| compound | method | remark | work of adhesion (at most twice the metal's surface energy) [J/m²] |
|---|---|---|---|
| Pb(111) on Y2O3(110) (bixbyite structure) | ML-r2SCAN+rVV10 | this method failed a lab check | 0.68 |
| Sr(111) on YVO4(100) (zircon structure) | ML-r2SCAN+rVV10 | this method failed a lab check | 0.83 |
| Rh (111)/LaScO$_{3}$ (010) (orthorhombic perovskite type) stack | ML-r2SCAN+rVV10 | this method failed a lab check | 1.53 |
| La (111)/In$_{2}$O$_{3}$ (110) (bixbyite structure) stack | ML-r2SCAN+rVV10 | this method failed a lab check | 1.84 |
| Pt (001)/Al-terminated V$_{2}$AlC (0001) (211 MAX type) stack | ML-r2SCAN+rVV10 | this method failed a lab check | 5.0 |
| K (110)/MgWO$_{4}$ (010) (wolframite type) stack | ML-r2SCAN+rVV10 | this method failed a lab check | 0.262 |
| Cu$_{3}$Au (111)/Pd$_{2}$Si (11$\bar{2}$1) (Fe2P type) stack | ML-r2SCAN+rVV10 | this method failed a lab check | 2.89 |
| Mg (0001)/MgF$_{2}$ (110) (rutile type) stack | ML-r2SCAN+rVV10 | this method failed a lab check | 0.52 |
| Na (110)/LiTaO$_{3}$ (11$\bar{2}$0) (lithium niobate type) stack | ML-r2SCAN+rVV10 | this method failed a lab check | 0.54 |
| Pt (111)/TiC (110) (rock salt type) stack | ML-r2SCAN+rVV10 | this method failed a lab check | 4.28 |
| Rh (001)/Sr-terminated SrMoO$_{3}$ (001) (cubic perovskite type) stack | ML-r2SCAN+rVV10 | this method failed a lab check | 1.81 |
| Sr(111) on BaO-ended BaZrO3(001) (cubic perovskite structure) | ML-r2SCAN+rVV10 | this method failed a lab check | 0.73 |
| Ba (110)/MgWO$_{4}$ (010) (wolframite type) stack | ML-r2SCAN+rVV10 | this method failed a lab check | 0.72 |
| Ir (001)/HfC (110) (rock salt type) stack | ML-r2SCAN+rVV10 | this method failed a lab check | 5.4 |
| Co (0001)/TiO$_{2}$ (110) (rutile structure) stack | ML-r2SCAN+rVV10 | this method failed a lab check | 1.43 |
| Fe (110)/LaScO$_{3}$ (100) (orthorhombic perovskite type) stack | ML-r2SCAN+rVV10 | this method failed a lab check | 1.80 |